Estimates for ideal, clean interfaces

According to ML-r²SCAN+rVV10, a Fdd2 Ag2O3 (010)/P6_3mc ZnO (11-20) junction has a work of separation of 1.56 J/m².
According to ML-r²SCAN+rVV10, a Fm-3m TbAs (100)/Pm-3m HfIr3 (111) junction has a work of separation of 2.79 J/m².
According to ML-r²SCAN+rVV10, a P6_3/mmc PtSn (10-10)/P-3m1 CaMg2N2 (10-11) junction (remark: this method failed a lab check: work of separation) has a work of separation of 1.46 J/m².
At the ML-r²SCAN+rVV10 level, a P6_3/mmc Ti2InN (0001)/P-3m1 Ti2O (01-11) junction shows a work of separation of 3.89 J/m².
According to ML-r²SCAN+rVV10, C2 Ni5Ge3(100) on Pm-3m TiRe(110) has a work of separation of 4.46 J/m².
According to ML-r²SCAN+rVV10, a Cmcm YSi (010)/R-3m B (10-11) junction (remark: this method failed a lab check: work of separation) has a work of separation of 3.14 J/m².
At the ML-r²SCAN+rVV10 level, a Cmcm ZrSi (001)/Fm-3m Pd (111) junction shows a work of separation of 4.26 J/m².
At the ML-r²SCAN+rVV10 level, a Pm-3n Cr3Si (110)/Pnma YF3 (010) junction (remark: this method failed a lab check: work of separation) shows a work of separation of 1.17 J/m².
At the ML-r²SCAN+rVV10 level, P42/mnm TiO2(110) on Fm-3m Mg2Ge(110) shows a work of separation of 1.74 J/m².
At the ML-r²SCAN+rVV10 level, a Fm-3m Al (110)/F-43m NiMnSb (100) junction shows a work of separation of 3.04 J/m².
According to ML-r²SCAN+rVV10, a Pm-3n Nb3Pt (111)/Fd-3m MgCu2 (111) junction has a work of separation of 3.49 J/m².
At the ML-r²SCAN+rVV10 level, P-31c Ti3O(0001) on I-42d SiO2(101) (remark: this method failed a lab check: work of separation) shows a work of separation of 3.75 J/m².
At the ML-r²SCAN+rVV10 level, a R-3m Pt3Te4 (0001)/P4mm PbTiO3 (100) junction (remark: this method failed a lab check: work of separation) shows a work of separation of 0.44 J/m².
According to ML-r²SCAN+rVV10, Fm-3m Al(111) on P21/m TaSe3(001) has a work of separation of 0.84 J/m².
At the ML-r²SCAN+rVV10 level, a P-62m TaN (10-10)/I4/mcm CoSn2 (110) junction shows a work of separation of 2.49 J/m².
At the ML-r²SCAN+rVV10 level, a Fm-3m Pt (111)/P-31c Ti3O (0001) junction shows a work of separation of 6.57 J/m².
According to ML-r²SCAN+rVV10, Pd(111) on KCl(110) (rock salt structure) (remark: this method failed a lab check: a work of adhesion's change between two substrates) has a work of separation of 0.65 J/m².
At the ML-r²SCAN+rVV10 level, a Pm-3m LaMg (110)/Pnma Sb2Se3 (100) junction (remark: this method failed a lab check: work of separation) shows a work of separation of 2.32 J/m².
At the ML-r²SCAN+rVV10 level, a P6_3/mmc Be (10-11)/Fm-3m NaCl (100) junction (remark: this method failed a lab check: work of separation) shows a work of separation of 0.34 J/m².
At the ML-r²SCAN+rVV10 level, P63/mmc Ti2AlC(0001) on Pmmn RuB2(100) shows a work of separation of 4.85 J/m².
At the ML-r²SCAN+rVV10 level, I4/mmm TiAl3(001) on P4/mmm NbIr(110) shows a work of separation of 4.3 J/m².
At the ML-r²SCAN+rVV10 level, a Fm-3m HoTe (100)/Fm-3m AcH2 (110) junction shows a work of separation of 0.99 J/m².
At the ML-r²SCAN+rVV10 level, a Pbca HfO2 (001)/P2_1 HfZrO4 (001) [ferroelectric hafnia (100)] junction shows a work of separation of 3.19 J/m².
At the ML-r²SCAN+rVV10 level, a R-3m RbErO2 (0001)/Fdd2 Ba3P4 (010) junction shows a work of separation of 0.3 J/m².